an ML model of an optimally tuned hybrid with spin-orbit coupling predicts that monoclinic NbGa15Bi8P8 [C2, No. 5] has a predicted VBM–CBM gap of 0.46 eV.
ML-hybrid DFT (HSE06) gives triclinic In5SnAs3Te [P1, No. 1] a predicted VBM–CBM gap of 0.35 eV.
ML-hybrid DFT (HSE06) gives orthorhombic CdIn3AsSe4 [C222_1, No. 20] a predicted VBM–CBM gap of 1.41 eV.
ML-hybrid DFT (HSE06) predicts that orthorhombic CsPO2Cl2 [Pnma, No. 62] has a predicted VBM–CBM gap of 6.55 eV.
ML-HSE06+D3 predicts that ZnIBr [Pna21] has a predicted VBM–CBM gap of 4.11 eV.
ML-hybrid DFT (HSE06) gives orthorhombic Zn2FeNTe2 [Imm2, No. 44] a predicted VBM–CBM gap of 1.04 eV.
ML-hybrid DFT (HSE06) gives H26C21S2N10 [P-1] a predicted VBM–CBM gap of 3.35 eV.
ML-hybrid DFT (HSE06) predicts that monoclinic Sr2YWF10 [P2_1/c, No. 14] has a predicted VBM–CBM gap of 3.56 eV.
ML-hybrid DFT (HSE06) gives ScCrF5 [C2/c] a predicted VBM–CBM gap of 4.05 eV.
ML-hybrid DFT (HSE06) predicts that Li2Cd3SiTe6 [P1] has a predicted VBM–CBM gap of 2.07 eV.
ML-hybrid DFT (HSE06) predicts that tetragonal LaSnIrGe2 [I-4m2, No. 119] has a predicted VBM–CBM gap of 0.00 eV.
ML-hybrid DFT (HSE06) predicts that tetragonal ZnCuAg2PbO7 [I4/mcm, No. 140] has a predicted VBM–CBM gap of 0.30 eV.